Crystal; Space group; System; Theory; Remark; Result
Rh5Pd2; R-3m, no. 166; -; ML-r²SCAN; -; shear elastic modulus 110 GPa
K2WBr6; I4/m, no. 87; -; ML-r2SCAN+U+rVV10; without LO-TO splitting; maximum zone-center phonon frequency (no LO-TO splitting) 226 cm-1
RbTlO2; I-42d, no. 122; -; ML-G0W0 with spin-orbit coupling; -; predicted energy gap 2.19 eV
glassy Ta0.29Sc0.27Y0.22Zr0.22Ox; -; -; ML-r2SCAN with HSE06's shift; "a learned potential made the glass; this method failed a lab check"; predicted Tauc bandgap Eg 4.99 eV
melt-quenched amorphous Co–Hf–B (85 at.% Co, 5 at.% Hf and 10 at.% B); -; -; ML-r²SCAN; a learned potential made the glass; energy of formation 0.04 eV/atom
amorphous P48Ge29Y23 oxynitride with 50% N; -; -; ML-r2SCAN+rVV10; a learned potential made the glass; dens. 3.99 g cm⁻³
LaInO3 (010)/Au (001) interface; -; -; ML-r2SCAN+rVV10; this method failed a lab check; interface separation energy 1.57 J m⁻²
Rb2Te; Fm-3m; (111) surface, from the bulk band edges; ML-r2SCAN+rVV10; -; E_vac − E_VBM 3.44 eV